Neural-network predictions for materials that may not exist:

Calculations on triclinic V3Ti12TaP3O40 in P-1 (at 300 kelvin) with ML-r²SCAN+U yield an isotopically pure lattice thermal conductivity of 4.2 W/(m K).
Calculations on rhombohedral PtF4Al in R-3m with ML-r²SCAN yield a resistivity at 300 K of 19.5 μΩ cm.
With ML-HSE, we obtain for substitutional Y on the Sr site (Y(Sr)) in cubic SrSe in Fm-3m (remark: further charges may be stable) a transition level above valence band (+1/0) of 3.04 eV.
With ML-r²SCAN+rVV10 with HSE06 band edges, we obtain for Fm-3m Ni(110) on Fm-3m CdF2(110) (remark: this method failed a lab check) an electron barrier of 0.45 eV.
Calculations on Cd4AlPTe4 in P21 with ML-r²SCAN+rVV10 yield a hole mass of 0.72 m_e.
With ML-HSE06 + spin-orbit coupling, we obtain for the Ga0.375In0.625As–Al0.875In0.125As heterointerface (substrate: Zn0.125Cd0.875Se(001)) (remark: this method failed a lab check) an electron barrier from the first layer into the second of 0.84 eV.
With ML-r²SCAN, we obtain for monoclinic Zn2Ge2Sb3P (31-1) in C2 a surface energy of 0.61 J/m².
With ML-r²SCAN+rVV10, we obtain for TiAl(101) on a ζ-Fe2N-type W2C(111) substrate (remark: this method failed a lab check) a work of separation of 3.80 J/m².